Neural-network predictions for possibly hypothetical materials (not first-principles results).

Task: estimate the ML model of a dielectric-dependent hybrid + spin-orbit coupling result for the β-Al0.25In0.5Ga1.25O3–β-Ga2O3 heterointerface on a (001) β-Ga2O3 substrate (remark: this method failed a lab check).
Answer: hole barrier from the first layer into the second 0.18 eV

Task: estimate the ML-DFT-HSE06 result for Ge12H8CaN2O6 [P2_1/c].
Answer: estimated band gap 2.49 eV

Task: estimate the ML-DFT-r2SCAN result for Zr3Nb3Sb2 [R32].
Answer: plasma frequency 3.32 eV

Task: estimate the ML-DFT-HSE06 result for a-Si0.71La0.29OxNy (N/(N+O) = 0.21) (remark: a learned potential made the glass).
Answer: estimated gap with tail states 4.63 eV

Task: estimate the ML-r2SCAN+rVV10 result for Ba16AsO15 [C2/c] (temperature: 300).
Answer: mean lattice thermal conductivity with one isotope of each element at 300 K by the Boltzmann equation in r2SCAN 1.15 W/(m K)

Task: estimate the ML-HSE06 + spin-orbit coupling result for the GaSb–Al0.4375In0.5625As heterointerface on a (001) InP substrate (remark: this method failed a lab check).
Answer: electron barrier from the first layer into the second -0.46 eV

Task: estimate the ML-RPBE result for a (100) slab of LaOsGe3 [I4mm].
Answer: adsorption energy of H by RPBE -0.50 eV

Q: What does ML-r2SCAN+rVV10 give for triclinic In4Sn3O12(001) covered by body-centered cubic V(100) (remark: this method failed a lab check)?
A: The work of separation is 4.42 J/m².

Q: What does ML-r2SCAN with HSE06's shift give for amorphous Sb24Se68Te8 (remark: a learned potential made the glass; this method failed a lab check)?
A: The estimated Tauc gap is 1.06 eV.

Q: What does ML-DFT-r2SCAN give for a (01-12) slab of AgBS2 [R-3c] (from the bulk band edges)?
A: The ionization potential is 5.98 eV.

Task: estimate the ML-r2SCAN+U result for Zn2FeO2(BO3) [P2_1/c].
Answer: shear modulus 60 GPa

Q: What does ML-DFT-r2SCAN give for La4RhMoAu2 [P3]?
A: The shear modulus is 16.7 GPa.

Q: What does ML-DFT-r2SCAN give for BaGaO2F [P2_1/m]?
A: The bulk modulus is 74 GPa.

Task: estimate the ML-DFT-r2SCAN result for ScV6Ni5SnGe8 [Pma2].
Answer: plasma frequency 1.32 eV

Task: estimate the ML-r2SCAN+D3 result for a-As17Ge27S56 (remark: a learned potential made the glass).
Answer: estimated gap without tail states 2.02 eV

Task: estimate the ML-DFT-r2SCAN result for CaNb2Ni3O10 [P1] (at 300 K).
Answer: isotopically pure lattice thermal conductivity 3.9 W/(m K)

Q: What does an ML model of a dielectric-dependent hybrid + spin-orbit coupling give for the PbSn0.5Zr0.5O3–Pb0.5Ba0.5SnO3 heterointerface on a (001) KTaO3 substrate (remark: this method failed a lab check)?
A: The electron barrier from the first layer into the second is -0.54 eV.

Q: What does ML-DFT-r2SCAN give for Zr11ZnC2N7 [Pm-3m]?
A: The shear modulus is 135 GPa.

Q: What does ML-HSE06 + spin-orbit coupling give for InAs/Cd0.3125Mg0.6875Te on In0.375Al0.625Sb(110) (remark: this method failed a lab check)?
A: The electron barrier from the first layer into the second is 1.72 eV.

Q: What does ML-r2SCAN+rVV10 give for the 1T-TaS2/BiOBr monolayer junction?
A: The unrelaxed work of separation is 0.24 J/m².

Task: estimate the ML-r2SCAN+rVV10 with HSE06 band edges result for the Ga(010)/BiOCl monolayer junction (remark: this method failed a lab check).
Answer: electron barrier -0.19 eV

Q: What does ML-DFT-r2SCAN give for the Pd impurity in Au at T = 900 K?
A: The free energy of segregation to grain boundaries is -0.06 eV.

Q: What does ML-r2SCAN+rVV10 give for the HfGeO4(001)/In(101) interface (remark: this method failed a lab check)?
A: The work of separation is 0.46 J/m².

Task: estimate the ML-DFT-r2SCAN result for CaNi2P4 [Fddd].
Answer: estimated band gap 0.00 eV

Q: What does ML-DFT-r2SCAN give for Cs2NaRhBr6 [Fm-3m]?
A: The hole mass is 3.6 m_e.

Task: estimate the ML-DFT-r2SCAN result for SbZr in contact with ZrO2 (remark: a learned potential made the glass).
Answer: unrelaxed work of separation 1.77 J/m²

Task: estimate the ML-r2SCAN with HSE06 band edges result for Mo3Os/BAs(001) (remark: this method failed a lab check).
Answer: electron barrier 1.24 eV

Task: estimate the ML-DFT-r2SCAN result for GaAu15Cu4 [P4/mmm].
Answer: energy of formation -0.02 eV per atom

Q: What does ML-DFT-r2SCAN give for LiMnPO4 [Pna2_1] (remark: without LO-TO splitting)?
A: The top optical phonon is 1117 cm⁻¹.

Task: estimate the ML-DFT-r2SCAN result for VCrIr2 [P4/mmm].
Answer: bulk modulus 258 GPa

Task: estimate the ML-r2SCAN+rVV10 with HSE06 band edges result for P63/mmc Pm(0001) on Fm-3m ScN(100) (remark: this method failed a lab check; 4f levels left out).
Answer: electron barrier -0.08 eV

Q: What does ML-r2SCAN+rVV10 give for a (11-1) slab of Sr3La4Se8 [C2/m]?
A: The work function is 2.58 eV.